Approximate values: calculated results with some random noise added.

In the approximate r²SCAN+rVV10 description of Fm-3m HoAs(100) on P63/mmc Ta2GaC(0001), the work of separation is 2.25 J/m².
At the approximate r²SCAN level, the segregation energy per defect for the Ru (10-14) grain boundary (structure 2) with O at interstitial site 2 is about -2.73 eV.
For reference, the approximate HSE top of the highest hop in which the guest moves for N migration by the vacancy mechanism in ZnSe (F-43m, zinc-blende, on Se's site, paired with a vacancy of Se, charge -1) is about 2.85 eV.
Next is C migration by the vacancy mechanism in SrTiO3 (I4/mcm, tetragonal, on O's site, paired with a vacancy of O, charge 0), where approximate HSE puts the top of the highest hop in which the guest moves at 2.1 eV.
